Surrogate-model predictions

| Compound | Theory | Work of separation [J/m²] |
|---|---|---|
| CoSn(0001) with a Cd(0001) overlayer | ML-r2SCAN+rVV10 | 2.08 |
| Pb(100) with a Pt2Si3(0001) overlayer | ML-r2SCAN+rVV10 | 1.56 |
| Fm-3m ZrB12(100) on P21/m Nb2Se3(10-1) | ML-r2SCAN+rVV10 | 0.94 |
| ScAlN2(100) [wurtzite (11-20)] with a ScPtSb(110) overlayer | ML-r2SCAN+rVV10 | 1.68 |